Q: What does ML-r2SCAN meta-GGA give for Ge6PdAg5 in Cmmm, no. 65?
A: The plasma energy is 6.02 eV.

Task: estimate the ML-r2SCAN meta-GGA result for Zr3Ta2C5 in R-3m, no. 166.
Answer: intrinsic resistivity at 300 K 22.9 μΩ·cm

Q: What does ML-HSE06 hybrid DFT give for Co replacing C (Co_C) in C10H10N2O in P-1, no. 2 (remark: further charges may be stable)?
A: The (0/-) CTL above the VBM is 2.55 eV.

Task: estimate the ML-r²SCAN+rVV10 result for amorphous Si17Se66S17 (remark: a learned potential made the glass).
Answer: density (d) 3.41 g/cm3

Q: What does ML-r2SCAN meta-GGA give for the Fe3Ti/a-Al2O3 interface, interfacial oxygen 2 nm⁻² (remark: a learned potential made the glass)?
A: The unrelaxed W_sep is 2.81 J/m2.

Task: estimate the ML-DFT (PBEsol) result for a (001)-oriented surface of Al5MoTcC7 in Amm2, no. 38.
Answer: surface energy per unit area 1.57 J/m2

Q: What does ML-r²SCAN+rVV10 give for a (112)-oriented surface of MgSb3 in I4/mmm, no. 139?
A: The work function is 4.31 eV.

Q: What does ML-HSE06 hybrid DFT give for Ba3Gd2Ge2W2O16 in P-1, no. 2?
A: The estimated VBM–CBM gap is 4.74 eV.

Task: estimate the ML-r²SCAN+rVV10 result for amorphous lead tellurium titanium niobium oxide (Te/(Pb+Te+Ti+Nb) = 0.25, Ti/(Pb+Te+Ti+Nb) = 0.21, Nb/(Pb+Te+Ti+Nb) = 0.09) (remark: a learned potential made the glass).
Answer: E 40.5 GPa

Q: What does ML-r2SCAN meta-GGA give for a (11-2)-oriented surface of CeMnCoB6 in C2/m, no. 12?
A: The surface energy per unit area is 2.11 J/m2.

Q: What does ML-r²SCAN+rVV10 give for amorphous aluminum boron germanium oxide (B/(Al+B+Ge) = 0.2, Ge/(Al+B+Ge) = 0.07) (remark: a learned potential made the glass)?
A: The density (d) is 3.12 g/cm3.

Task: estimate the ML-r²SCAN+rVV10 result for a Ti(11-20) contact to ML phosphorene.
Answer: unrelaxed work of adhesion 6.99 J/m2

Task: estimate the ML-r2SCAN meta-GGA result for BaTaNbO6 in P3.
Answer: hole effective mass m_p* 3.4 m_0

Task: estimate the ML-r²SCAN+U+rVV10 result for NiAl2O4 in Imma.
Answer: formation energy per atom -2.77 eV per atom

Q: What does ML-RPBE give for a (11-20)-oriented surface of YTi3Fe8 in R3m, no. 160?
A: The N adsorption energy (RPBE) is -1.95 eV.

Q: What does ML-HSE06 hybrid DFT give for the (10-2) surface of Mn6Pd2O9F9 in P21/c (from the bulk band edges)?
A: The ionisation energy is 7.97 eV.